Machine-learning estimates, not calculations

ML-estimated r²SCAN+rVV10 gives a Sr<sub>2</sub>Nb<sub>5</sub>O<sub>9</sub> (001)/monoclinic Ga<sub>2</sub>O<sub>3</sub> (100) junction (remark: this method failed a lab check: work of separation) an ideal work of separation (W<sub>sep</sub>) of 1.64 J m⁻².
ML-estimated r²SCAN+rVV10 gives Pm-3n Nb3Au(110) on I-42m Ag2ZnSnS4(001) (remark: this method failed a lab check: work of separation) an ideal work of separation (W<sub>sep</sub>) of 2.81 J m⁻².
ML-estimated r²SCAN+rVV10 gives a PdGe (011)/PbO (100) junction (remark: this method failed a lab check: work of separation) an ideal work of separation (W<sub>sep</sub>) of 0.47 J m⁻².
ML-estimated r²SCAN+rVV10 gives Pnma SrRuO3(010) on I-42d MgGeP2(100) (remark: this method failed a lab check: work of separation) an ideal work of separation (W<sub>sep</sub>) of 2 J m⁻².
ML-estimated r²SCAN+rVV10 gives Fm-3m Rh(100) on I4/mcm TiSb2(112) an ideal work of separation (W<sub>sep</sub>) of 3.66 J m⁻².
ML-estimated r²SCAN+rVV10 gives an Au (111)/ScGe<sub>2</sub> (021) junction an ideal work of separation (W<sub>sep</sub>) of 2.08 J m⁻².
ML-estimated r²SCAN+rVV10 gives Pnnm PtGe2(110) on Fm-3m Ag(100) an ideal work of separation (W<sub>sep</sub>) of 1.57 J m⁻².
ML-estimated r²SCAN+rVV10 gives a RuP<sub>2</sub> (010)/Si (111) junction an ideal work of separation (W<sub>sep</sub>) of 2.36 J m⁻².
ML-estimated r²SCAN+rVV10 predicts that P4/mmm Sr2Nb5O9(001) on P63/mmc BaAgP(10-10) (remark: this method failed a lab check: work of separation) has an ideal work of separation (W<sub>sep</sub>) of 0.74 J m⁻².
ML-estimated r²SCAN+rVV10 gives a PrCd (100)/W<sub>2</sub>C (010) junction an ideal work of separation (W<sub>sep</sub>) of 3.74 J m⁻².
ML-estimated r²SCAN+rVV10 predicts that a Cu<sub>3</sub>TaSe<sub>4</sub> (110)/Na<sub>2</sub>S (110) junction has an ideal work of separation (W<sub>sep</sub>) of 0.78 J m⁻².
ML-estimated r²SCAN+rVV10 gives a PbS (110)/GeSe (100) junction an ideal work of separation (W<sub>sep</sub>) of 0.44 J m⁻².
ML-estimated r²SCAN+rVV10 predicts that a Tc (10-10)/Mg<sub>3</sub>NF<sub>3</sub> (100) junction (remark: this method failed a lab check: work of separation) has an ideal work of separation (W<sub>sep</sub>) of 1.97 J m⁻².
ML-estimated r²SCAN+rVV10 predicts that P6/mmm TiB2(10-12) on P4/mcc NbTe4(100) has an ideal work of separation (W<sub>sep</sub>) of 1.86 J m⁻².
ML-estimated r²SCAN+rVV10 gives a Co<sub>2</sub>FeAl (111)/Ni<sub>3</sub>Sn<sub>4</sub> (100) junction an ideal work of separation (W<sub>sep</sub>) of 3.59 J m⁻².
ML-estimated r²SCAN+rVV10 gives a MgPd (110)/Zr<sub>3</sub>GeO<sub>8</sub> (101) junction (remark: this method failed a lab check: work of separation) an ideal work of separation (W<sub>sep</sub>) of 2.06 J m⁻².